Machine-learning estimates, not calculations

surrogate r2SCAN+rVV10 predicts that Ta₂Se₃(101̄) covered by Ta(110) has a work of separation of 2.1 J/m².